ML estimates for possibly hypothetical materials.

With ML-vdW-DF3-opt2, we obtain for tetragonal Zr5In2B8 [#91] a crystal density of 6.66 g/cc. With ML-DFT-r2SCAN, we obtain for monoclinic Hf6Ti12Zn2FeMo3 [#11] a crystal density of 8.40 g/cc. With ML-DFT-r2SCAN, we obtain for cubic Ni3CuLi4 [#229] a crystal density of 5.14 g/cc. Calculations on tetragonal Pm2TlTe [#121] with ML-r2SCAN+rVV10 yield a crystal density of 8.51 g/cc.